crystal; symmetry; system; functional; remark; result
platinum containing dissolved hafnium at 750 kelvin; -; -; ML-r2SCAN; -; free energy of solute segregation to grain boundaries 0.0 eV
amorphous S56Ge25Mg12Zn7 oxide; -; -; ML-r2SCAN+rVV10; a learned potential made the glass; formation energy -1.9 eV per atom
La₈FeGa₃V₄O₂₄; P1̄; -; ML-HSE06; -; heat of formation -3.0 eV per atom
K₂Co₂PdO₆; C2/m; -; ML-r2SCAN+U; without LO-TO splitting; highest Γ-point phonon frequency 605 cm⁻¹
SrTiO₃; P4mm; Va_O; ML-DD-RSH-CAM; further charges may be stable; trap level Et − Ev (+1/0) 4.2 eV
SnSeS; P3m1; Al_Sn; ML-HSE06; further charges may be stable; trap level Et − Ev (+1/0) 0.4 eV
single-layer MoSe₂/Sc(0001) interface; -; -; ML-r2SCAN+rVV10; -; ideal work of separation (unrelaxed) 2.2 J/m²
film of Sr₃Ti₂O₇(001) (I4/mmm) on Lu₂Sn₂O₇(110) (Fd3̄m); -; -; ML-r2SCAN+rVV10; this method failed a lab check; ideal work of separation 1.1 J/m²
Cd₂SiTe₄; Ama2; (110) face; ML-r2SCAN+rVV10; -; ionization energy 5.5 eV
YIrS₄; P2₁/c; (001) face, from the bulk band edges; ML-HSE06; -; ionization energy 5.8 eV
SrGaAlSiO₆; P2₁/c; -; ML-r2SCAN; -; shear elastic modulus 50 GPa
NiAl2O5; P-1; (010) surface, from the bulk band edges; ML-r2SCAN+U; -; ionization energy 7.4 eV
C₉H₁₀Sb₂OS; P2₁; -; ML-HSE06; -; estimated energy gap 3.4 eV
YPt₄Zn₂Ga; P4/mmm; -; ML-r2SCAN; -; intraband plasma frequency 5.6 eV
CuZn(110) coating on Bi₂O₃(010); -; -; ML-r2SCAN+rVV10; this method failed a lab check; ideal work of separation 0.6 J/m²
WRu₇; P6̄m2; vacancy-mediated Ru self-diffusion, path: the easiest; ML-r2SCAN on a learned potential's paths; -; Em 2.1 eV
Ba₃ErGe₁₂B₂Rh₂₁; P6/mmm; -; ML-r2SCAN; -; bulk modulus B 162 GPa
amorphous Hf76Si24 oxynitride with 6% N; -; -; ML-r2SCAN; a learned potential made the glass; static dielectric constant 15
single-layer SnS₂/Os(101̄0) interface; -; -; ML-r2SCAN+rVV10 with HSE06 band edges; this method failed a lab check; n-type Schottky barrier 0.8 eV
two-layer MgCl₂ slab; -; -; ML-r2SCAN+rVV10; this method failed a lab check; W_sep 0.17 J/m²
Fm-3m Ir(111) on I4/mmm K2UO4(001); -; -; ML-r2SCAN+rVV10 with HSE06 band edges; this method failed a lab check; n-type Schottky barrier 2.3 eV
Al₀.₈₁₂₅Ga₀.₁₈₇₅As₀.₆₈₇₅P₀.₃₁₂₅–ZnSeTe (Te fraction 0.3125) heterointerface, (110) orientation, at the in-plane lattice constant of GaAs; -; -; ML-HSE06 + spin-orbit coupling; this method failed a lab check; VBM of Al₀.₈₁₂₅Ga₀.₁₈₇₅As₀.₆₈₇₅P₀.₃₁₂₅ relative to ZnSe₀.₆₈₇₅Te₀.₃₁₂₅ -0.1 eV
amorphous Lu45Fe29In26 oxide; -; -; ML-r2SCAN+rVV10; a learned potential made the glass; Young modulus 108 GPa
amorphous SiO₂–HfO₂ dielectric stack incorporating a layer of Mg–Be–O with cation fractions of 75% Mg and 25% Be; -; -; ML-r2SCAN; "a learned potential made the glass; this method failed a lab check; the HfO2 is largely crystalline"; Vth shift -0.26 V